However they are worded, all statements below give machine-learned estimates of the named method's results, not calculations or measurements. Some random noise has been added.

At the ML-HSE level, the pairing energy (positive = bound) for neutral pair from neutral constituents for Cl on Ge's site next to Se on Ge's site in diamond-cubic Ge (Fd-3m) is 2.1 eV.
For reference, the ML-HSE complex binding energy (positive means attraction) for neutral pair from neutral constituents for a magnesium–magnesium defect pair (Mg_Ge–Mg_Ge) in diamond-cubic germanium (Fd-3m) is about 1.5 eV.
The predicted relaxed work of separation for the W(110)-on-TiSi-terminated Ti₅Si₃(101̄1) (Mn5Si3 type) interface carrying 4.1 Zr atoms per square nanometre (remark: this method has passed no lab check, and failed one on pairs that react), using ML-r2SCAN+rVV10, is about 3.83 J m-2.
The entry for a vacancy decorated with three Ga and one In on adjacent substitutional sites in α-Ge (remark: all defects neutral) records the ML-HSE total binding energy as 3.12 eV.
With ML-HSE, the binding energy E_b for neutral defects (positive if bound) for a vacancy of Ge next to Li on Ge's site in zinc-blende SiGe (F-43m, an ordered alloy) is 2.11 eV.
Q: What is the ML-r2SCAN+rVV10 relaxed work of separation (cost per unit area of detaching the film, with the impurity on the more favourable face) for an interface holding 6.9 atoms of H per square nanometre between W(110) and V-terminated V₃Si(001) (A15 type) (remark: this method has passed no lab check, and failed one on pairs that react)? A: 3.9 J m-2.
Entry for a nearest-neighbor B(In)–Ba(In) pair in zinc blende InP (No. 216): ML-HSE E_bind (neutral defects, energy cost of separating the pair) = about 0.47 eV.
For a system consisting of Cl on N's site next to Co on Ga's site in wurtzite GaN (P63mc), the ML-HSE binding energy (positive if they attract) (between neutral defects) is about 1.98 eV.
Evaluating the relaxed interfacial work of separation for an overlayer of Al₃Sc(111) on TiSi₂(010) (C49 structure) with N at 6.2 atoms per nm² at the buried interface (remark: not checked against measurements) with ML-r²SCAN gives about 1.65 J m-2.
The entry for the Hf_{i}-O_{i} associate in Si records the ML-HSE pairing energy (> 0 is attractive) for neutral defects as 0.7 eV.
For interstitial Cu at an interface site in the ScPt/SiGe(100) stack (remark: an idealized interface), the segregation energy at the ML-r²SCAN level of theory is -1.4 eV.
This section concerns the Sb(0001)/LaPO₄(010) (monazite type) interface with H at 5.4 atoms per nm² (remark: not checked against measurements), whose film-substrate work of separation (including relaxation, with the impurity remaining on the surface where it is more stable) in ML-r²SCAN is 0.1 J m-2.
Applied to the Ti/Si(100) interface with an interstitial vanadium atom (remark: an idealized interface), ML-r²SCAN gives the segregation energy (minimum dopant energy over interface sites minus its energy within the semiconductor) as -2.7 eV.
What does ML-HSE give for the sequential binding energy (energy with which the preformed neutral cluster holds one further neutral interstitial) of interstitial F added to the Bi3V cluster in diamond cubic silicon (Fd-3m, #227)? about 2.4 eV.
Question: For Si on O's site next to Te on O's site in HfO2 (Pca21), what is the E$_{b}$ (positive = bound) for neutral defects in ML-HSE? Answer: 0.2 eV.
This section concerns Ca on Ge's site next to Mn on Ge's site in diamond-cubic Ge (Fd-3m), whose binding energy for neutral defects (positive if bound) in ML-HSE is about 1.76 eV.
The entry for the Er/Si(110) interface with a single Sc interstitial (remark: an idealized interface) records the ML-r²SCAN interface segregation energy (referenced to the dopant inside the semiconductor, negative if the best interface site attracts it) as about -2.75 eV.
We report the ML-r²SCAN best-site segregation energy (interface minus semiconductor interior) for amorphous SiO₁.₂₂N₀.₅₂ on SiGe(100) with interstitial Pd at the interface (remark: an idealized interface; a learned potential made the glass) as about -0.77 eV.
